Rough figures, taken from calculations and perturbed at random

According to approximate DFT-HSE06, F on O's site next to interstitial H in monoclinic HfO2 (P21/c) has an E_b for F(O)^• + H(i)′ -> (F(O)-H(i))^× (energy released on pairing) of -0.16 eV.